These calculated values have been blurred a little, so none is exact

- CdTe in F-43m, migration of interstitial Be, zinc-blende, charge +2: approximate r2SCAN migration barrier (in all three dimensions) 0.73 eV
- Sc2O3 in Ia-3, Sn(Sc) diffusing via V(Sc) [-2], bixbyite: approximate HSE06 activation energy for migration (in all three dimensions) 2.85 eV
- bcc Nb, Co_Nb–V_Nb pair: approximate r2SCAN migration energy (in all three dimensions) 1.77 eV
- zinc-blende ZnTe, diffusing Pt interstitials in the 0 charge state: approximate r2SCAN long-range migration barrier (in all three dimensions) 0.5 eV
- ZnSe in F-43m, interstitial Mo atoms with charge +1, zinc-blende, unpaired electrons: 1: approximate r2SCAN (remark: The search reached its limit of time before it had tried every likely hop, so a lower path is likelier than usual; If the spin changes on the way, to 3 unpaired electrons, the barrier in r2SCAN could be as low as 0.98 eV; If the spin changes on the way, to 5 unpaired electrons, the barrier in r2SCAN could be as low as 0.67 eV) migration energy (in all three dimensions) 1.14 eV
- BAs in F-43m, vacancy-mediated lanthanum diffusion, zinc-blende, on B's site, paired with a vacancy of B, charge -3: approximate r2SCAN migration barrier (in all three dimensions) 3.28 eV
- ZrSiO4 in I41/amd, H(i) in charge state +1, zircon-type: approximate r2SCAN migration barrier (along [0 0 1]) 0.62 eV
- GeO2, mobile interstitial Ca in charge state +2, rutile: approximate HSE06 long-range migration barrier (along [0 0 1]) 0.42 eV
- TiC in Fm-3m, W hopping via vacancies, rock-salt, on Ti's site, paired with a vacancy of Ti: approximate r2SCAN (remark: The C atoms round a vacancy of Ti can bond to each other in many ways, of which a search meets only some) diffusion barrier (in all three dimensions) 6.86 eV
- ZnO, Ca_Zn bound to a nearest-neighbour Zn vacancy in the -2 charge state, wurtzite: approximate HSE06 diffusion barrier (within the (0 0 1) plane) 1.28 eV
- zinc-blende InP, O interstitial with charge 0: approximate r2SCAN rate-limiting migration barrier (in all three dimensions) 2.91 eV
- rhombohedral LaAlO3, Sn_i carrying total charge +4: approximate r2SCAN (remark: In r2SCAN a form with the displaced host atom further from the guest, or the host further rearranged, lies up to 0.5 eV below the lowest compact form) rate-limiting migration barrier (in all three dimensions) 2.77 eV